Machine-learning estimates, not calculations

compound & method & remark & result \\
\hline
FeAl$_3$Si$_2$(001)/Rh(100) interface & ML-estimated r²SCAN+rVV10 & - & work of separation (WoS) 5.43 J/m2 \\
DyCl$_3$(021)/SrTe(100) interface & ML-estimated r²SCAN+rVV10 & - & work of separation (WoS) 0.28 J/m2 \\
NbAs$_2$(001)/BaSnO$_3$(110) interface & ML-estimated r²SCAN+rVV10 & this method failed a lab check: work of separation & work of separation (WoS) 2.78 J/m2 \\
P-3m1 Sb2Te(0001) on I-42d CuGaS2(110) & ML-estimated r²SCAN+rVV10 & this method failed a lab check: work of separation & work of separation (WoS) 0.38 J/m2 \\
GeSe(001)/GaP(110) interface & ML-estimated r²SCAN+rVV10 & - & work of separation (WoS) 0.5 J/m2 \\
YAlO$_3$(001)/SnSe(010) [Cmcm] interface & ML-estimated r²SCAN+rVV10 & - & work of separation (WoS) 0.48 J/m2 \\
Pb(001)/Al-terminated Nb$_2$AlC(0001) interface & ML-estimated r²SCAN+rVV10 & this method has passed no lab check, and failed one on pairs that react & interfacial cleavage energy 1.52 J/m2 \\
Ca(111)/InGaO$_3$(0001) interface & ML-estimated r²SCAN+rVV10 & this method failed a lab check: work of separation & work of separation (WoS) 3.08 J/m2 \\
ZrSi$_2$(010)/Ta$_3$Al$_2$C(100) interface & ML-estimated r²SCAN+rVV10 & - & work of separation (WoS) 4.26 J/m2 \\
CdAs$_2$(100)/InTaO$_4$(010) interface & ML-estimated r²SCAN+rVV10 & - & work of separation (WoS) 0.81 J/m2 \\
Sr(10$\bar{1}$0)/PdAs$_2$(111) interface & ML-estimated r²SCAN+rVV10 & - & work of separation (WoS) 2.61 J/m2 \\
YB$_{12}$(111)/LuIr$_2$(111) interface & ML-estimated r²SCAN+rVV10 & - & work of separation (WoS) 6.09 J/m2 \\
YSi(001)/Pd$_3$S(001) interface & ML-estimated r²SCAN+rVV10 & - & work of separation (WoS) 3.44 J/m2 \\
Fm-3m ThGe(100) on P63mc BeO(10-10) & ML-estimated r²SCAN+rVV10 & this method failed a lab check: work of separation & work of separation (WoS) 1.33 J/m2 \\
P63/mmc Ru(0001) on C2/m Ni3Sn4(100) & ML-estimated r²SCAN+rVV10 & - & work of separation (WoS) 3.16 J/m2 \\
hexagonal NbN(10$\bar{1}$2)/ZrGe(110) interface & ML-estimated r²SCAN+rVV10 & - & work of separation (WoS) 2.72 J/m2 \\